Estimates from a network trained on simulations for materials that may not exist (not first-principles results):

NdAlBi2 (space group P21/m) / ML-r2SCAN+rVV10 / volume 28.8 Å^3/atom
ThAgPO (space group #12) / ML-r²SCAN / magnetization M 0.000 μ_B/atom
Na4Ga3Si3O12Cl (space group P-43n) / ML-r²SCAN / specific heat at constant volume at 298 K 0.667 J g⁻¹ K⁻¹
AgSbTeO₆ (space group #163), temperature: 300 K / ML-r²SCAN / phonon thermal conductivity 4.1 W/(m K)